Surrogate-model predictions

estimated HSE06 run on rutile GeO2, first-neighbour pair formed by interstitial Ni and the La-on-Ge substitution (remark: shallow levels aren't counted) finished: +1/0 ionization level above the VBM = 2.35 eV
surrogate HSE06 run on HfO2 (Pca21), complex of beryllium at a hafnium site and a missing oxygen atom (remark: shallow levels aren't counted) finished: transition level for -1/-2 relative to the VBM = 4.76 eV
ML-predicted HSE06 run on β-Ga2O3 (C2/m), first-neighbour pair formed by the F_i defect and a single Li atom replacing Ga finished: reaction energy gain for Li_Ga(+1) + F_i(0) → Li_Ga–F_i(+1) = 1.57 eV
estimated r2SCAN run on CdTe (F-43m), mobile interstitial Ti with charge +4, zinc-blende finished: hopping barrier for long-range diffusion = 1.36 eV
ML-estimated HSE06 run on wurtzite AlN (P63mc), Sn on the Al sublattice in the first coordination shell of Y at a site normally held by Al finished: binding energy at E_F = the conduction band's bottom = 0.29 eV
estimated HSE06 run on alpha-quartz SiO2, nearest-neighbour pair of Ba substituting for Si and the F_i defect (remark: shallow levels aren't counted) finished: transition level for +2/+1 relative to the VBM = 0.31 eV
surrogate HSE06 run on La2O3, +1 state of substitutional As on the O sublattice diffusing with a O vacancy, hexagonal finished: migration barrier = 1.92 eV
surrogate r2SCAN run on Y2O3, S_O–V_O pair with charge 0, bixbyite finished: migration energy = 2.79 eV
surrogate HSE06 run on cuprite Cu2O, Sn_Cu-Zr_Cu pair finished: pair binding energy at total charge 0 = 0.82 eV
estimated r2SCAN run on LaAlO3 (R-3c), interstitial manganese diffusion, rhombohedral, charge +2 finished: kinetic barrier to long-range diffusion = 1.67 eV
ML-predicted HSE06 run on beta-Si3N4, C_Si-Li_i complex finished: equilibrium binding energy at the valence band's top = 0.24 eV
ML-predicted HSE06 run on orthorhombic Si2N2O, Li interstitial beside a Fe atom occupying a Si site finished: fixed-charge binding energy (q = +1) = 0.34 eV
surrogate HSE06 run on C (Fd-3m), Ga_C substitution paired with a Si atom occupying a C site (remark: shallow levels aren't counted) finished: location of ε(+1/0) above the valence band edge = 2.24 eV
ML-estimated r²SCAN run on hexagonal carborundum (P63mc, hexagonal), vanadium hopping between interstitial positions, 4H, q=-1 finished: migration barrier = 2.8 eV
ML-HSE06 run on silicon, Pd_Si-S_Si complex finished: charge-conserving binding energy for Pd_Si(0) + S_Si(+2) → Pd_Si–S_Si(+2) = 1.24 eV
estimated HSE06 run on crystalline InGaZnO4, with Ga and Zn ordered in rows, Br on the O sublattice paired with Lu substituting for Ga at nearest-neighbour distance finished: binding energy (positive if they attract) (Br_O(+2) + Lu_Ga(+1) → Br_O–Lu_Ga(+3)) = 0.28 eV
ML-HSE06 run on Al2O3 (R-3c), As_i carrying total charge +3, corundum finished: rate-limiting migration barrier = 2.91 eV
estimated HSE06 run on zinc-blende InP, Y at a site normally held by In with the Ga_P substitutional defect as its nearest neighbour (remark: shallow levels aren't counted) finished: transition level above valence band (+4/+2) = 0.04 eV
ML-r2SCAN run on Ge (Fd-3m), +3 state of interstitial Ga atoms, diamond-cubic finished: migration enthalpy = 0.75 eV
ML-predicted r2SCAN run on InGaAs2 (P-4m2), interstitial W diffusion, ordered zinc-blende, charge +1 finished: rate-limiting migration barrier = 0.79 eV
surrogate r2SCAN run on monoclinic ZrO2, Sb_Zr + V_Zr complex in charge state -3 finished: energy barrier for diffusion (excluding formation) = 2.77 eV
surrogate HSE06 run on MgO (Fm-3m), interstitial Sn, q = 0, rock-salt finished: diffusion barrier = 0.61 eV
ML-HSE06 run on bixbyite In2O3 (Ia-3), extra Cl atom between lattice sites paired with the V_O defect at nearest-neighbour distance (remark: shallow levels aren't counted) finished: +2/+1 transition level relative to the CBM (downward) = 0.51 eV
ML-predicted HSE06 run on wurtzite BeO (P63mc), interstitial Co atom paired with one C atom in place of a host O atom at nearest-neighbour distance (remark: shallow levels aren't counted) finished: transition level for +3/+2 relative to the VBM = 1.17 eV
estimated HSE06 run on HfSiO4 (I41/amd), N_O-Co_i complex finished: binding energy in the neutral charge state = 3.99 eV
ML-predicted HSE06 run on wurtzite GaN, Mo on the Ga sublattice as a nearest neighbour of Zn at a site normally held by Ga finished: reaction energy gain for Mo_Ga(0) + Zn_Ga(-1) → Mo_Ga–Zn_Ga(-1) = 0.11 eV
ML-HSE06 run on ZnS (F-43m), W hopping via vacancies, zinc-blende, on Zn's site, paired with a vacancy of Zn, charge 0 finished: diffusion barrier = 2 eV
surrogate HSE06 run on tetragonal SrTiO3 (I4/mcm), 1NN complex of one Zn atom in place of a host Sr atom with Sc substituting for Ti finished: fixed-charge binding energy for Sc_Ti(-1) + Zn_Sr(-2) → Sc_Ti–Zn_Sr(-3) = -0.11 eV
estimated r2SCAN run on WSe2 (P63/mmc), interstitial Be atoms in the 0 charge state, bulk 2H finished: migration barrier = 1.07 eV
ML-estimated r2SCAN run on Ni (Fm-3m), Y hopping via vacancies, fcc, on Ni's site, paired with a vacancy of Ni finished: migration barrier = 1.53 eV
ML-estimated HSE06 run on Hf0.5Zr0.5O2 in hafnia's polar orthorhombic form, with Hf and Zr in alternate (001) planes, nearest-neighbor pair of an O interstitial and an extra, interstitial K atom finished: stabilization energy of the pair in K_i(+1) + O_i(+1) → K_i–O_i(+2) = 0.05 eV
surrogate r²SCAN run on hcp cobalt, Co-vacancy-assisted migration of Co-site vanadium finished: migration barrier = 0.79 eV